Estimates, from a fitted model

# ML-estimated Debye temperature [kelvin]; ML-estimated thermal conductivity [W/(m K)]; ML-estimated formation enthalpy [eV atom⁻¹]
TiTe0.5S1.5: 270, 2.69, -1.3
AgCoS2: 270, 3.50, -0.39
Li2MgSi: 570, 3.78, -0.32
Ir6Mo6N: 400, 20.0, -0.28
Ge2PtSr: 250, 15.2, -0.74
BSbW: 410, 30.0, -0.07
P2Pd2Sn: 260, 19.5, -0.46
TaTe2Ir0.7Rh0.3: 160, 1.97, -0.48
Al2Mn6Nd3Ni4Sn4: 300, 6.4, -0.47
In16Pd7Ti6: 250, 10.1, -0.46
Er0.7Ti0.3 (space group P63/mmc): 210, 6.1, -0.06
SrPdBi2: 170, 12.9, -0.68
AgCuNbO4: 320, 1.39, -1.7
PrTlN: 170, 7.5, -0.8
tetragonal Ru5Si0.52P2.48 (space group I4/mcm): 380, 7.2, -0.52
B2La3Sn3Zn2: 300, 4.73, -0.60